Learned estimates of DFT results (not calculations).

Task: estimate the ML-r2SCAN+rVV10 result for InGeTlSe in P3m1 (remark: without LO-TO splitting).
Answer: top zone-centre optical mode 213 1/cm

Task: estimate the ML-r2SCANh result for Ra2Ti3O8 in C2/m (remark: without LO-TO splitting).
Answer: top zone-centre optical mode 696 1/cm

Q: What does ML-r2SCAN+U give for zinc chromium fluoride (ZnCrF₇) in P2₁/m (remark: without LO-TO splitting)?
A: The top zone-centre optical mode is 735 1/cm.

Task: estimate the ML-HSE06 hybrid DFT result for BaZnSb₂O₅ in P2₁/c (remark: without LO-TO splitting).
Answer: top zone-centre optical mode 759 1/cm

Q: What does ML-r2SCANh give for potassium thorium telluride (K₂ThTe₃) in C2/m (remark: without LO-TO splitting)?
A: The top zone-centre optical mode is 151 1/cm.

Q: What does ML-r2SCANh give for K₆TiTe₉Pd₄O₄₀ in Cm (remark: without LO-TO splitting)?
A: The top zone-centre optical mode is 838 1/cm.

Task: estimate the ML-r2SCAN meta-GGA result for sodium dysprosium oxide (NaDyO₂) in R3̄m (remark: without LO-TO splitting).
Answer: top zone-centre optical mode 491 1/cm

Q: What does ML-r2SCAN meta-GGA give for Ba3Al3N5 in P213 (remark: without LO-TO splitting)?
A: The top zone-centre optical mode is 772 1/cm.